According to ML-r²SCAN+rVV10, orthorhombic CrB (010) grown on tetragonal TmOI (001) has an interface dipole Δ of 0.92 eV.
At the ML-r²SCAN+rVV10 level, cubic K$_{2}$O (110) grown on rhombohedral KNdTe$_{2}$ (10$\bar{1}$4) shows an interface dipole Δ of -2.34 eV.
At the ML-r²SCAN+rVV10 level, orthorhombic Si$_{2}$CN$_{4}$ (100) grown on tetragonal CuInS$_{2}$ (101) shows an interface dipole Δ of 0.23 eV.
At the ML-r²SCAN+rVV10 level, rhombohedral RbTmS$_{2}$ (0001) grown on rhombohedral CuRhO$_{2}$ (01$\bar{1}$2) shows an interface dipole Δ of -3.08 eV.
At the ML-r²SCAN+rVV10 level, Pbcn W2C(111) on C2/c Y2SiO5(20-1) shows an interface dipole Δ of 1.40 eV.
At the ML-r²SCAN+rVV10 level, orthorhombic Gd$_{3}$NbO$_{7}$ (010) grown on rhombohedral double perovskite Ba$_{2}$BiSbO$_{6}$ (01$\bar{1}$2) shows an interface dipole Δ of 1.68 eV.
At the ML-r²SCAN+rVV10 level, hexagonal MoSe$_{2}$ (0001) grown on cubic BaTe (100) shows an interface dipole Δ of 0.30 eV.
According to ML-r²SCAN+rVV10, Fm-3m Ca(111) on C2221 BaNb2O6(001), fit 2 has an interface dipole Δ of -0.27 eV.